Rough figures, taken from calculations and perturbed at random.

Q: What is the approximate HSE binding energy of the complex (positive = bound) for (Si(Ga)–Zr(Ga))•• formed from Si(Ga)• + Zr(Ga)• for Zr at the Ga position neighboring Si at the Ga position (ZrGa–SiGa) in β-gallium sesquioxide (C2/m, No. 12)? A: about -0.60 eV.
For substitutional C on Ge site 3 of plane 2, with 1 Ge and 3 Si nearest neighbors, in sample 1 of an amorphous Ti₀.₃₃(Si,Ge)0.67 contact to Si₀.₅Ge₀.₅, the segregation energy with respect to a bulk site expected from approximate HSE06 + spin-orbit coupling is -0.41 eV.
The approximate r²SCAN value of the interfacial segregation energy relative to bulk Si₀.₇₅Ge₀.₂₅ for interstitial fluorine at the interface of silicon grown on (001)-oriented Si₀.₇₅Ge₀.₂₅ (1.66×10¹⁴ per cm²) (remark: the alloy is an ordered stand-in) is about 0.0 eV.
The value we adopt for the approximate r2SCAN+rVV10 with HSE06 band edges conduction band offset Ec(film) − Ec(substrate) of Pna21 BiInO3(100) on F-43m CdTe(110) is about 1.33 eV.
In this work, the binding energy of the complex (positive = bound) for neutral defects for In at the Hf position neighboring Ba at the Hf position (InHf–BaHf) in monoclinic hafnium(IV) oxide (P2₁/c, No. 14) (remark: the host may rearrange around Ba_Hf–In_Hf(0); the host may rearrange around Ba_Hf(0)) at the approximate HSE level is 1.5 eV.
